Surrogate-model predictions (not simulated directly):

TaOCl₃ (space group P2₁/m)
functional: ML-r²SCAN+U
remark: without LO-TO splitting
ω_max(Γ): 710 cm^-1

amorphous Si51B29Ge12Li8 oxide
functional: ML-r²SCAN+rVV10
remark: a learned potential made the glass
ΔE_form: -2.65 eV per atom

TaC(100) contact to single-layer PtS₂
functional: ML-r²SCAN+rVV10
work of separation without relaxation: 1.27 J m-2

(3 0 -1) Hg₂ZnO₂ surface (space group C2)
functional: ML-r2SCAN
surface energy γ: 0.45 J m-2